- Mn2FeSn3BPt3 (I-4m2): ML-r2SCAN meta-GGA universal elastic anisotropy (AU) 0.5
- AlBiF18Ga2In2 (#225): ML-r2SCAN meta-GGA universal elastic anisotropy (AU) 2.1
- As6K3Se12Tb (#147): ML-r2SCAN+rVV10 universal elastic anisotropy (AU) 0.9
- cobalt silicide Co3Si (#82): ML-r2SCAN meta-GGA universal elastic anisotropy (AU) 1.0
- intermetallic Zr3Rh2AuAl3 (#189): ML-r2SCAN meta-GGA universal elastic anisotropy (AU) 1.0
- ZnIn2Te3S (P1): ML-r2SCAN+rVV10 universal elastic anisotropy (AU) 1.2
- Ga24H26N4 (#2): ML-r2SCAN+rVV10 universal elastic anisotropy (AU) 2.4
- potassium erbium copper selenide KEr2Cu3Se5 (#63): ML-r2SCAN meta-GGA universal elastic anisotropy (AU) 0.3
- B2Se5Zn2 (#2): ML-r2SCAN meta-GGA universal elastic anisotropy (AU) 1.9
- Li2ZnSnTe3Se (Cm): ML-r2SCAN+rVV10 universal elastic anisotropy (AU) 1.1
- B2GeNbY4 (#140): ML-r2SCAN meta-GGA universal elastic anisotropy (AU) 0.4
- thallium molybdenum fluoride Tl2MoF6 (#225): ML-r2SCAN+U universal elastic anisotropy (AU) 1.4